Output of a DFT surrogate (not first-principles results)

According to ML-r2SCAN meta-GGA, In3Ni2Ti3 [P-62m] has a spin polarization at the Fermi level of 11 %. At the ML-r2SCAN+rVV10 with HSE06 band edges level, LiO(11-20)/cubic BaTiO3(100) shows a conduction band offset ΔEc (positive if lower in BaTiO3) of 1.35 eV.